Task: estimate the ML-DFT (r2SCAN) result for Sr2Ni3CoSb4 (space group P-4m2).
Answer: resistivity times mean free path 22 ×10⁻¹⁶ Ω m²

Task: estimate the ML-DFT (r2SCAN) result for TaNb6In (space group Pm-3).
Answer: resistivity times mean free path 18 ×10⁻¹⁶ Ω m²

Q: What does ML-r2SCAN+rVV10 give for La4PdPS2 (space group I4/m)?
A: The resistivity times mean free path is 29 ×10⁻¹⁶ Ω m².

Q: What does ML-DFT (r2SCAN) give for TaW2MnB4 (space group Pmm2)?
A: The resistivity times mean free path is 14 ×10⁻¹⁶ Ω m².

Q: What does ML-DFT (r2SCAN) give for Ba7LaZn7Ag4 (space group Pmm2)?
A: The resistivity times mean free path is 28 ×10⁻¹⁶ Ω m².

Task: estimate the ML-DFT (r2SCAN) result for Zr2RuO4 (space group C2/m).
Answer: resistivity times mean free path 35 ×10⁻¹⁶ Ω m²

Task: estimate the ML-r2SCAN+U result for CaScCr2O8 (space group I-4m2).
Answer: resistivity times mean free path 231 ×10⁻¹⁶ Ω m²

Q: What does ML-DFT (r2SCAN) give for Zr3BP (space group Cmcm)?
A: The resistivity times mean free path is 17 ×10⁻¹⁶ Ω m².

Task: estimate the ML-DFT (r2SCAN) result for SrAl3Fe5Mo2P (space group P3).
Answer: resistivity times mean free path 37 ×10⁻¹⁶ Ω m²

Q: What does ML-DFT (r2SCAN) give for Mg6Ge4As4Pd7Rh7 (space group Cm)?
A: The resistivity times mean free path is 21 ×10⁻¹⁶ Ω m².

Q: What does ML-DFT (r2SCAN) give for YRu2Ga4 (space group P42/mnm)?
A: The resistivity times mean free path is 20 ×10⁻¹⁶ Ω m².

Task: estimate the ML-DFT (r2SCAN) result for La4Zn3Au (space group R-3m).
Answer: resistivity times mean free path 16 ×10⁻¹⁶ Ω m²

Q: What does ML-DFT (r2SCAN) give for Zr2Ni2Ag3 (space group Cmmm)?
A: The resistivity times mean free path is 18 ×10⁻¹⁶ Ω m².

Q: What does ML-DFT (r2SCAN) give for Ru5P3 (space group P63/mcm)?
A: The resistivity times mean free path is 19 ×10⁻¹⁶ Ω m².

Q: What does ML-DFT (r2SCAN) give for Ca3Bi5Cu6 (space group Pmmn)?
A: The resistivity times mean free path is 33 ×10⁻¹⁶ Ω m².

Task: estimate the ML-DFT (r2SCAN) result for Ca2RhIrAl4 (space group Amm2).
Answer: resistivity times mean free path 15 ×10⁻¹⁶ Ω m²

Task: estimate the ML-DFT (r2SCAN) result for Hf4P2S (space group Cmm2).
Answer: resistivity times mean free path 26 ×10⁻¹⁶ Ω m²

Task: estimate the ML-DFT (r2SCAN) result for Ca2Zr3Al4In6 (space group C2/m).
Answer: resistivity times mean free path 27 ×10⁻¹⁶ Ω m²

Q: What does ML-DFT (r2SCAN) give for Sc3TaMn10TcRh (space group P4/mmm)?
A: The resistivity times mean free path is 28 ×10⁻¹⁶ Ω m².

Task: estimate the ML-DFT (r2SCAN) result for LaCu8Ag3 (space group P4/mbm).
Answer: resistivity times mean free path 16 ×10⁻¹⁶ Ω m²

Q: What does ML-DFT (r2SCAN) give for Ta7Co6 (space group R-3m)?
A: The resistivity times mean free path is 17 ×10⁻¹⁶ Ω m².

Q: What does ML-DFT (r2SCAN) give for Mn2Ru3Al (space group Cmmm)?
A: The resistivity times mean free path is 14 ×10⁻¹⁶ Ω m².

Q: What does ML-DFT (r2SCAN) give for TiO2B6 (space group P6/mmm)?
A: The resistivity times mean free path is 21 ×10⁻¹⁶ Ω m².

Q: What does ML-DFT (r2SCAN) give for CaTiSb24Os8 (space group Cmcm)?
A: The resistivity times mean free path is 101 ×10⁻¹⁶ Ω m².